These calculated values have been blurred a little, so none is exact.

This section concerns monoclinic Cu6Sn5(001) on a tetragonal ZnSiAs2(100) substrate (remark: this method failed a lab check: a barrier's change between two metals on one substrate), whose p-type barrier height in approximate r²SCAN+rVV10 with HSE06 band edges is 0.66 eV.
Here the p-type barrier height for P-6m2 WN(10-10) on F-43m AlP(110) (remark: this method failed a lab check: a barrier's change between two metals on one substrate) is given by approximate r²SCAN+rVV10 with HSE06 band edges as about 2.09 eV.
In approximate r²SCAN with HSE06 band edges, the p-type barrier height associated with CoSi2 in contact with H-terminated diamond(001) (remark: this method failed its lab check) is about 0.65 eV.
Our approximate r²SCAN with HSE06 band edges estimate of the p-type barrier height for RuB2 in contact with BeTe(001) (remark: this method failed its lab check) is about 0.19 eV.
Entry for a Zr3V/amorphous SiO2 gate stack (remark: a learned potential made the glass; doubtful): approximate r²SCAN with HSE06 band edges p-type barrier height = about 5.60 eV.
Approximate r²SCAN with hybrid band edges valence band offset (barrier for holes) for amorphous La0.8Hf0.2O1.6 on Si (remark: a learned potential made the glass; this method failed its lab check): 2.4 eV.
Within the approximate r²SCAN with HSE06 band edges approximation, the p-type barrier height for Ni2Si on AlN(000-1) (remark: this method failed its lab check) takes the value about 2.7 eV.
If approximate r²SCAN+rVV10 with HSE06 band edges is used for MoSSe monolayer (S side down) contacted by TiTe2 (remark: this method failed a lab check: a barrier's change between two contacts, against spectra), the resulting p-type barrier height is about 1.5 eV.
What does approximate r²SCAN with HSE06 band edges give for the p-type barrier height of TiSi2 in contact with BAs(110) (remark: this method failed a lab check: a barrier's change between two contacts on one III–V crystal; this method failed a lab check: a barrier's change between two nitrides or other such compounds on Si or Ge)? 0.4 eV.
With exchange and correlation described by approximate r²SCAN with HSE06 band edges, the p-type barrier height for a crystalline NbZrC2/amorphous Al2O3 gate stack, interfacial oxygen 2 nm⁻² (remark: a learned potential made the glass; doubtful) is about 4.34 eV.
Using approximate r²SCAN+rVV10 with HSE06 band edges, we find that the p-type barrier height for h-BN monolayer contacted by HfSiS is 2.03 eV.
The table lists the approximate r²SCAN with HSE06 band edges p-type barrier height for Cd on AlSb(110) (remark: this method failed a lab check: a barrier's change between two contacts on one III–V crystal; this method failed a lab check: a barrier's change between two nitrides or other such compounds on Si or Ge) as about -0.10 eV.
Entry for ScNi in contact with H-terminated diamond(110) (remark: this method failed its lab check): approximate r²SCAN with HSE06 band edges p-type barrier height = about 1.13 eV.
For the p-type barrier height of Ta5Si3 on CdSe(0001) (remark: this method failed its lab check), approximate r²SCAN with HSE06 band edges yields 1.6 eV.
For reference, the approximate r²SCAN with HSE06 band edges p-type barrier height for Cr3Si in contact with Si(110), with segregated O (remark: this method failed its lab check) is 0.62 eV.
Note that the approximate r²SCAN with HSE06 band edges p-type barrier height for Ti in contact with CdZnTe2(001) (remark: this method failed a lab check: a barrier's change between two contacts on one III–V crystal; this method failed a lab check: a barrier's change between two nitrides or other such compounds on Si or Ge) is about 0.9 eV.
Within the approximate r²SCAN with hybrid band edges approximation, the valence band offset (barrier for holes) for amorphous Si0.6Ca0.4O1.6/GaP (remark: a learned potential made the glass; this method failed its lab check) takes the value 3.0 eV.
Approximate r²SCAN+rVV10 with HSE06 band edges p-type barrier height for monolayer MoSi2N4 on Ta(100) (remark: the sheet didn't stay whole; this method failed a lab check: a barrier's change between two contacts, against spectra): 2.29 eV.
